Surrogate-model predictions

With ML-estimated r2SCAN+rVV10, we obtain for a film of Er(0001) on RuGa₂(001) (remark: this method failed a lab check: work of separation) an ideal work of separation of 3.5 J/m^2.
With ML-estimated r2SCAN+rVV10, we obtain for a film of NbIr(110) on BiOCl(001) (remark: this method failed a lab check: work of separation) an ideal work of separation of 1.1 J/m^2.
With ML-estimated r2SCAN+rVV10, we obtain for a film of PdCoO₂(011̄5) on Fe₄N(100) an ideal work of separation of 4.3 J/m^2.
Calculations on a film of Pm(0001) on Sc₂S₃(001) with ML-estimated r2SCAN+rVV10 (remark: this method failed a lab check: work of separation) yield an ideal work of separation of 1.7 J/m^2.
With ML-estimated r2SCAN+rVV10, we obtain for a film of PrMg₂(111) on Au(111) an ideal work of separation of 2.8 J/m^2.
With ML-estimated r2SCAN+rVV10, we obtain for a film of Y₂C(101̄4) on ScN(100) (remark: this method failed a lab check: work of separation) an ideal work of separation of 1.5 J/m^2.
With ML-estimated r2SCAN+rVV10, we obtain for a film of K₂Te(110) on KErS₂(101̄4) an ideal work of separation of 0.4 J/m^2.
Calculations on a film of CoPt(101) on ScTe(101̄0) with ML-estimated r2SCAN+rVV10 yield an ideal work of separation of 1.6 J/m^2.
With ML-estimated r2SCAN+rVV10, we obtain for the NiSi₂(110) (fluorite structure)–CuPd(110) interface (remark: this method has passed no lab check, and failed one on pairs that react) an ideal work of separation of 3.7 J/m^2.
Calculations on CuAu(101) on TaN(10−11) (ε-TaN structure) with ML-estimated r2SCAN+rVV10 (remark: this method has passed no lab check, and failed one on pairs that react) yield an ideal work of separation of 2.7 J/m^2.
Calculations on a film of ZrTe₅(010) on Na₂O(111) with ML-estimated r2SCAN+rVV10 (remark: this method failed a lab check: work of separation) yield an ideal work of separation of 0.3 J/m^2.
With ML-estimated r2SCAN+rVV10, we obtain for Fm-3m YB12(111) on P-31c Ti6O(10-10) an ideal work of separation of 6.8 J/m^2.
Calculations on a film of TaS₂(0001) on Ba₂ZnN₂(110) with ML-estimated r2SCAN+rVV10 (remark: this method failed a lab check: work of separation) yield an ideal work of separation of 1 J/m^2.
Calculations on a film of cubic TaN(100) on Gd₂BiO₂(103) with ML-estimated r2SCAN+rVV10 yield an ideal work of separation of 1.9 J/m^2.
Calculations on a film of CdBr₂(0001) [4H polytype] on CaMg₂N₂(0001) with ML-estimated r2SCAN+rVV10 yield an ideal work of separation of 0.3 J/m^2.
Calculations on Fm-3m ThN(100) on P63/mmc Ta3AlC2(0001) with ML-estimated r2SCAN+rVV10 yield an ideal work of separation of 2.5 J/m^2.